formula & method & valence band lineup (BeSe measured from LaYO3) [eV] \\
\hline
F-43m BeSe(100) on Pnma LaYO3(001) & ML-r²SCAN+rVV10 with HSE06 band edges & 2.1 \\